| compound | method | remark | barrier height ΦBn [eV] |
|---|---|---|---|
| Si(110)/Er5Si3 interface | ML-r²SCAN with HSE06 band edges | this method failed a lab check; 4f levels left out | 0.36 |
| InAlP2(001)/Ti2Pd3 interface | ML-r²SCAN with HSE06 band edges | this method failed a lab check | 1.05 |
| Ge(110)/BeCu interface | ML-r²SCAN with HSE06 band edges | this method failed a lab check | 0.51 |
| O-terminated diamond(111)/NbGe2 interface | ML-r²SCAN with HSE06 band edges | this method failed a lab check | 3.85 |
| GaN(10-10)/Lu interface | ML-r²SCAN with HSE06 band edges | this method failed a lab check | 0.67 |
| Si(100)/Yb3Ge5 interface | ML-r²SCAN with HSE06 band edges | this method failed a lab check | 0.15 |
| AlGaN2(10-10)/NiSb2 interface | ML-r²SCAN with HSE06 band edges | this method failed a lab check | 1.90 |
| AlGaSb2(001)/Ta5Si3 interface | ML-r²SCAN with HSE06 band edges | this method failed a lab check | 0.53 |